formula  method  remark  electron barrier height [eV]
Fm3̄m Rh₂P (100)/Cmcm SnSe (010) interface  ML-r²SCAN+rVV10 with HSE06 band edges  this method failed a lab check  -0.04
P6̄2m Pd₂Si (101̄0)/R3̄m GeSb₂Te₄ (0001) interface  ML-r²SCAN+rVV10 with HSE06 band edges  this method failed a lab check  -0.03
P4₂/mnm IrO₂ (100)/Fd3̄m C (111) interface  ML-r²SCAN+rVV10 with HSE06 band edges  this method failed a lab check  4.21
Pm3̄m TmAu (100)/F4̄3m InP (110) interface  ML-r²SCAN+rVV10 with HSE06 band edges  this method failed a lab check; 4f levels left out  0.27